Estimated by a model fitted to DFT

Within surrogate r2SCAN+rVV10, Cu3NbS4 (100) [P-43m] with a CaTiO3 (010) [Pnma] overlayer is found to have a W_sep of 1.03 J m⁻².
ScNiSb (110) [F-43m] with a Ta (110) [Im-3m] overlayer was studied in surrogate r2SCAN+rVV10 (remark: this method failed a lab check: work of separation), where its W_sep equals 3.06 J m⁻².
ZrPtGe (001) [Pnma] with a CoAl (110) [Pm-3m] overlayer was studied in surrogate r2SCAN+rVV10, where its W_sep equals 3.47 J m⁻².
Within surrogate r2SCAN+rVV10, Ni (111) on a Sr-terminated SrZrO3 (101) (orthorhombic perovskite type) substrate (remark: this method failed a lab check: a work of adhesion's change between two substrates) is found to have a W_sep of 1.41 J m⁻².
Within surrogate r2SCAN+rVV10, La (111) on a LiGaO2 (100) (β-NaFeO2 type) substrate (remark: this method failed a lab check: a work of adhesion's change between two substrates) is found to have a W_sep of 2.43 J m⁻².
Pm-3m TiIr3(110) on Im-3m Li(110) was studied in surrogate r2SCAN+rVV10, where its W_sep equals 3.21 J m⁻².
Within surrogate r2SCAN+rVV10, P63/mmc Re(10-10) on Fm-3m Al(110) is found to have a W_sep of 3.88 J m⁻².
CdSiAs2 (110) [I-42d] with a La2Si2O7 (001) [P21/c] overlayer was studied in surrogate r2SCAN+rVV10, where its W_sep equals 0.85 J m⁻².
Within surrogate r2SCAN+rVV10, NbSb2 (001) [C2/m] with a SrRuO3 (010) [Pnma] overlayer is found to have a W_sep of 3.52 J m⁻².
Within surrogate r2SCAN+rVV10, BeO (11-20) [P63mc] with a Nb3B2 (100) [P4/mbm] overlayer (remark: this method failed a lab check: work of separation) is found to have a W_sep of 1.56 J m⁻².
Within surrogate r2SCAN+rVV10, Ti2AlN (0001) [P63/mmc] with a TaRu (110) [P4/mmm] overlayer is found to have a W_sep of 5.37 J m⁻².
SrMg (100) [Pm-3m] with a Ti (10-10) [P63/mmc] overlayer was studied in surrogate r2SCAN+rVV10, where its W_sep equals 2.26 J m⁻².
Within surrogate r2SCAN+rVV10, TiSe (10-10) [P63/mmc] with a TaC (100) [Fm-3m] overlayer is found to have a W_sep of 0.81 J m⁻².
Within surrogate r2SCAN+rVV10, Be (10-11) [P63/mmc] with a Ta2N (0001) [P-31m] overlayer is found to have a W_sep of 4.7 J m⁻².
Within surrogate r2SCAN+rVV10, Cu2ZnGeS4 (001) [I-42m] with a HoHg (100) [Pm-3m] overlayer (remark: this method failed a lab check: work of separation) is found to have a W_sep of 3.33 J m⁻².
Pm-3m TiRe(111) on Pm-3m TiTc(110) was studied in surrogate r2SCAN+rVV10, where its W_sep equals 5.03 J m⁻².